Estimates from a network trained on simulations for materials that may not exist (not first-principles results):

Zn(ClO3)2 [P21] by ML-DFT (r2SCAN) -> effective LO phonon energy ħω_LO 46.7 meV
MoPtBaO₆ [P312] by ML-DFT (r2SCAN) -> effective LO phonon energy ħω_LO 43.6 meV